Estimates from a network trained on simulations for materials that may not exist (not simulated directly):

Formula, Symmetry, Method, Work function [eV]
Lu1 Tc2 Zn4(112) surface, I4/mmm, ML-r2SCAN meta-GGA, 4.03